KBaHf₆N₉ [P312, trigonal] | ML-r2SCAN | modulus of rigidity: 80 GPa
BaBe₄Se₄S [P2₁3, cubic] | ML-r2SCAN+rVV10 | modulus of rigidity: 40.6 GPa
Sc₃W₃N [P4/nmm, tetragonal] | ML-r2SCAN | modulus of rigidity: 86 GPa
IrAg [P-6m2, hexagonal] | ML-r2SCAN+rVV10 | modulus of rigidity: 77 GPa
Ti6CoP2 [P-62m] | ML-r2SCAN | modulus of rigidity: 95 GPa
La₄GaBiN [Cmcm, orthorhombic] | ML-r2SCAN+rVV10 | modulus of rigidity: 27.8 GPa
Si₃₂H₂₈F₆Pt₈O₄Zn [P-1, triclinic] | ML-r2SCAN+rVV10 | modulus of rigidity: 16.5 GPa
La₈Cr₇CoS₁₆O₈ [Pnma, orthorhombic] | ML-r2SCAN | modulus of rigidity: 53 GPa
La₂Cu₅AgPd₂ [Pmc2₁, orthorhombic] | ML-r2SCAN | modulus of rigidity: 30.6 GPa
Hf₇WC₈ [Fm-3m, cubic] | ML-r2SCAN | modulus of rigidity: 210 GPa
Y₂Hf₆AlN₁₁ [Pbca, orthorhombic] | ML-r2SCAN | modulus of rigidity: 128 GPa
Cu2Hg2SnO5 [R-3m] | ML-r2SCAN+rVV10 | modulus of rigidity: 21.3 GPa